ML-r2SCAN meta-GGA predicts that rhombohedral CdHfO<sub>3</sub> (cadmium hafnate) in R-3 (for T = 300 K) has a lattice thermal conductivity κ<sub>pure</sub> of isotopically pure material of 7.0 W/m·K.
ML-r2SCAN with HSE06 band edges gives LaPd5 on Si(001), with segregated N (remark: this method failed a lab check) a Schottky barrier to the conduction band of 0.60 eV.